Estimates, from a fitted model

Reminder to self: ML-estimated thermal conductivity λ of Nb₃ErSiO₁₁ = 2.0 W/(m K).

BeAl₁.₉₅Mo₀.₀₅O₄    ML-estimated thermal conductivity    24.0 W m⁻¹ K⁻¹